Compound, Space group, System, Theory, Result
SrCuGa, "P213, No. 198", (110)-oriented surface, ML-RPBE, RPBE adsorption energy of N2 -0.1 eV
Li5NiO4, "Aea2, No. 41", (010)-oriented surface, an ML model of the study of adsorption in HSE06 (starting from r2SCAN's structures), adsorption energy E_ads of H2O calculated with the HSE06 hybrid functional -0.8 eV
Th4Sc5Fe18Si8, Pmma, (111) surface, an ML model of the study of adsorption in HSE06 (starting from r2SCAN's structures), HSE06 adsorption energy of S -3.3 eV
HfFe2B2, "Fddd, No. 70", (011)-oriented surface, ML-DFT-r2SCAN, r²SCAN ΔE_ads(O) -2.3 eV
Ba2BiFeO5, "Cmc21, No. 36", (100)-oriented surface, an ML model of the study of adsorption in HSE06+D4 (starting from r2SCAN's structures), adsorption energy of hydrogen from HSE06 with the D4 dispersion correction -0.6 eV
WRhP2, "P63/mmc, No. 194", (10-11)-oriented surface, ML-DFT-r2SCAN, r2SCAN-calculated adsorption energy E_ads for NH3 -1.2 eV
YCu6Sb2, "P4/mmm, No. 123", (103)-oriented surface, ML-RPBE, DFT-RPBE adsorption energy E_ads of H 0.0 eV
Ti4In2CoBC2, "Pmmm, No. 47", (111)-oriented surface, an ML model of the study of adsorption in HSE06 (starting from r2SCAN's structures), HSE06 adsorption energy of S -2.7 eV